Estimates for ideal, clean interfaces

compound & method & remark & work of separation [J/m²] \\
\hline
LaNi2(110) [Fd-3m]/HfO2(001) [P4_2/nmc] stack & ML-predicted r²SCAN+rVV10 & this method failed a lab check: work of separation & 1.7 \\
Mo(110) [Im-3m]/La2O2S(0001) [P-3m1] stack & ML-predicted r²SCAN+rVV10 & this method failed a lab check: work of separation & 1.5 \\
TiS3(10-1) [P2_1/m]/BaAu2O4(112) [I4_1/a] stack & ML-predicted r²SCAN+rVV10 & - & 1.8 \\
GaAsO4(01-12) [P3_121]/CsCl(110) [Pm-3m] stack & ML-predicted r²SCAN+rVV10 & - & 0.3 \\